At the ML-HSE level, a monoclinic NaAlO2(0 0 1) slab in P21/c, monoclinic (from the bulk band edges) shows an ionization energy of 7.18 eV.